Estimated by a model fitted to DFT

ML-predicted HSE06 predicts that interstitial Cu next to interstitial F in wurtzite GaN in P63mc has a binding energy at E_F = mid-gap of 0.92 eV.
surrogate HSE06 predicts that a complex of beryllium in place of one carbon atom and selenium at a carbon site in 3C-SiC has a binding energy, neutral complex from neutral partners of 4.1 eV.
surrogate HSE06 predicts that the Ca_Hf-N_i complex in monoclinic HfO2 in P21/c has an energy gain upon Ca_Hf(-2) + N_i(+1) → Ca_Hf–N_i(-1) of 1.2 eV.
ML-predicted HSE06 gives B substituting for Al as a nearest neighbour of interstitial F in alpha-Al2O3 a binding energy (positive if they attract) (between neutral defects) of 0.92 eV.
ML-HSE06 predicts that gold on the silicon site next to a copper interstitial in diamond cubic Si in Fd-3m has a complex binding energy for total charge 0 of 0.87 eV.
ML-HSE06 predicts that Y on the Zr sublattice and substitutional N on the O site side by side in HfZrO4 in Pc (an ordered alloy) has a binding energy (positive if they attract) (N_O(+1) + Y_Zr(-1) → N_O–Y_Zr(0)) of 0.23 eV.